Surrogate-model predictions

Task: estimate the estimated hybrid DFT (HSE06) result for a pair made of a selenium substitutional and vanadium in an interstitial position in diamond cubic Si.
Answer: E$_{bind}$ for neutral pair from neutral constituents (positive if bound) 1.23 eV